Surrogate-model predictions

We ran surrogate r2SCAN+rVV10 on a bct In(110)/monoclinic TaS3(10-2) stack and found that its work of separation is 0.5 J/m^2.

We ran surrogate r2SCAN+rVV10 on a K(110)/Mo2C(111) stack (remark: this method has passed no lab check, and failed one on pairs that react) and found that its work of separation is 1 J/m^2.

When a B32 LiGa(110)/pyrochlore Gd2Sn2O7(110) stack is calculated with surrogate r2SCAN+rVV10 (remark: this method failed a lab check: work of separation), the work of separation is 1.4 J/m^2.

We ran surrogate r2SCAN+rVV10 on Pm-3m Sr3SnO(100) on Fm-3m HoS(100) and found that its work of separation is 1 J/m^2.

We ran surrogate r2SCAN+rVV10 on an orthorhombic Ca2Ga2O5(110)/B1 KF(100) stack and found that its work of separation is 0.5 J/m^2.

When a monoclinic SrGeO3(11-1)/palmierite-type Sr3V2O8(01-12) stack is calculated with surrogate r2SCAN+rVV10, the work of separation is 0.9 J/m^2.

We ran surrogate r2SCAN+rVV10 on a hexagonal NdGa2(10-12)/tetragonal BaTiO3(110) stack (remark: this method failed a lab check: work of separation) and found that its work of separation is 1.8 J/m^2.

We ran surrogate r2SCAN+rVV10 on a eulytine-type Bi4Ge3O12(110)/cubic ZnTe(110) stack and found that its work of separation is 0.5 J/m^2.

When a cubic CeO2(110)/cubic BeSe(110) stack is calculated with surrogate r2SCAN+rVV10, the work of separation is 1.7 J/m^2.

We ran surrogate r2SCAN+rVV10 on a hexagonal Pd2Ge(11-21)/cubic GaN(110) stack (remark: this method failed a lab check: work of separation) and found that its work of separation is 1.9 J/m^2.

We ran surrogate r2SCAN+rVV10 on a TiAl3-type NbGa3(112)/B2 PrCd(100) stack and found that its work of separation is 2.5 J/m^2.

We ran surrogate r2SCAN+rVV10 on a Pd(001)/CaSnO3(001) stack (remark: this method failed a lab check: a work of adhesion's change between two substrates) and found that its work of separation is 1.6 J/m^2.

When a MgCu2-type YPt2(111)/cubic YH2(111) stack is calculated with surrogate r2SCAN+rVV10, the work of separation is 2.5 J/m^2.

We ran surrogate r2SCAN+rVV10 on an orthorhombic FeAl3Si2(100)/trigonal Te(10-10) stack (remark: this method failed a lab check: work of separation) and found that its work of separation is 0.8 J/m^2.

When a tetragonal InGaSb2(112) [zincblende (110)]/zircon-type ZrSiO4(110) stack is calculated with surrogate r2SCAN+rVV10, the work of separation is 0.4 J/m^2.

We ran surrogate r2SCAN+rVV10 on P-3m1 SiTe2(0001) on P63/mmc Cr2AlC(10-10) and found that its work of separation is 1.1 J/m^2.

We ran surrogate r2SCAN+rVV10 on a tetragonal Sn(100)/tetragonal AlInAs2(100) [zincblende (110)] stack (remark: this method failed a lab check: work of separation) and found that its work of separation is 0.8 J/m^2.

We ran surrogate r2SCAN+rVV10 on a CrB-type NiB(010)/cubic BaSnO3(100) stack (remark: this method failed a lab check: work of separation) and found that its work of separation is 2 J/m^2.

When a cubic Fe(100)/orthorhombic BaCl2(100) stack is calculated with surrogate r2SCAN+rVV10 (remark: this method failed a lab check: work of separation), the work of separation is 0.5 J/m^2.

We ran surrogate r2SCAN+rVV10 on Ba(110) on NaTaO3(001) (orthorhombic perovskite structure) (remark: this method failed a lab check: a work of adhesion's change between two substrates) and found that its work of separation is 1.2 J/m^2.

We ran surrogate r2SCAN+rVV10 on an orthorhombic NiGe(011)/orthorhombic Ru5Si3(010) stack and found that its work of separation is 3 J/m^2.

When I41/amd WB(001) on Fm-3m GeTe(100) is calculated with surrogate r2SCAN+rVV10 (remark: this method failed a lab check: work of separation), the work of separation is 1.7 J/m^2.

When a tetragonal CuAl2(101)/tetragonal Tb2O2Te(102) stack is calculated with surrogate r2SCAN+rVV10 (remark: this method failed a lab check: work of separation), the work of separation is 1.2 J/m^2.

When a β-DyH2(110)/trigonal Li2CeP2(0001) stack is calculated with surrogate r2SCAN+rVV10 (remark: this method failed a lab check: work of separation), the work of separation is 1 J/m^2.

We ran surrogate r2SCAN+rVV10 on an A15 Cr3Si(111)/4H SiC(0001)A stack (remark: this method failed a lab check: work of separation) and found that its work of separation is 5.3 J/m^2.

When a B32 LiGa(110)/body-centered cubic Mo(110) stack is calculated with surrogate r2SCAN+rVV10, the work of separation is 3.4 J/m^2.

When a cubic ZrC(100)/orthorhombic ZnSiN2(010) stack is calculated with surrogate r2SCAN+rVV10 (remark: this method failed a lab check: work of separation), the work of separation is 1.6 J/m^2.

When a trigonal TiTe2(0001)/monoclinic TaTe2(20-1) stack is calculated with surrogate r2SCAN+rVV10, the work of separation is 0.3 J/m^2.

When I4/mmm Pt2Si(101) on Fddd RuAl2(001) is calculated with surrogate r2SCAN+rVV10 (remark: this method failed a lab check: work of separation), the work of separation is 3.1 J/m^2.

When an orthorhombic SiS2(110)/cubic Si(110) stack is calculated with surrogate r2SCAN+rVV10, the work of separation is 0.3 J/m^2.

We ran surrogate r2SCAN+rVV10 on a hexagonal Hf(10-11)/hexagonal Be(10-10) stack and found that its work of separation is 3.8 J/m^2.

When P63/mmc Cr2AlC(0001) on Pm-3n Mo3Ge(100) is calculated with surrogate r2SCAN+rVV10, the work of separation is 4.9 J/m^2.